Source of all values: a machine-learned model estimating the named method's output, not calculations or measurements. Some random noise has been added.

At the ML-predicted HSE06 level, the binding energy E_b (neutral defects, energy cost of separating the pair) for interstitial B next to interstitial Zn in diamond cubic Si (Fd-3m) is 1.8 eV.
Method: ML-predicted HSE06; property: interstitial trapping energy; structure: the complex formed when one Co atom in an interstitial position joins the BiV cluster in germanium (remark: all defects neutral); value: 2.9 eV.
When N on Ge's site next to Sb on Si's site in zinc-blende SiGe (F-43m, an ordered alloy) is treated with ML-predicted HSE06, the binding energy of the complex (positive = bound) for neutral defects is 1.9 eV.
Property: interstitial trapping energy (energy before capture minus energy after, neutral charge states throughout); system: Si containing an extra Cu atom between lattice sites attached to a single BeV defect; ML-predicted HSE06 value: about 3.3 eV.
At the ML-predicted HSE06 level, the complex binding energy for neutral defects (positive means attraction) for an interstitial N atom neighboring an interstitial Pt atom in zinc-blende SiGe (alloy with ordered site occupancy) is 1.8 eV.
The ML-predicted HSE06 number for the binding energy for neutral defects (> 0 is attractive) of Ag on Ge's site next to interstitial O in zinc-blende SiGe (F-43m, an ordered alloy) is about 0.72 eV.
At the ML-predicted HSE06 level, the binding energy (positive if they attract) (between neutral defects) for a F interstitial defect neighboring a Zn interstitial defect in diamond cubic Si (Fd-3m, no. 227) is about 0.5 eV.
ML-predicted HSE06 puts the sequential binding energy (energy with which the preformed neutral cluster holds one further neutral interstitial) for the Nb_i defect added to a vacancy whose nearest neighbours include three N in diamond cubic Si (Fd-3m) at 1.96 eV.
Going by ML-predicted HSE06, the stepwise interstitial binding energy for a single Co interstitial trapped by the PV complex in Si (remark: all defects neutral) should be about 4.11 eV.
The short answer is that the ML-predicted HSE06 binding energy of the complex for neutral pair from neutral constituents (positive = bound) for the tungsten-vacancy pair (W_i–V_Si) in zinc-blende SiGe (modeled as an ordered alloy) is about 2.14 eV.
The short answer is that the ML-predicted HSE06 cumulative binding energy for the vacancy-centred S2CV cluster in diamond-cubic Ge (Fd-3m) (remark: all defects neutral) is 4.8 eV.
This section concerns a substitutional beryllium dopant adjacent to a substitutional iron dopant in Si, whose binding energy (positive if they attract) (between neutral defects) in ML-predicted HSE06 is 0.9 eV.
Within ML-predicted HSE06, the pair binding energy (positive if bound) for neutral defects for the oxygen-copper pair (O<sub>i</sub>–Cu<sub>i</sub>) in germanium (Ge) comes to 0.3 eV.
System: Sn on Si's site next to Zn on Si's site in diamond cubic Si (Fd-3m); functional: ML-predicted HSE06; pairing energy for neutral defects (energy cost of separating the pair): 0.3 eV.
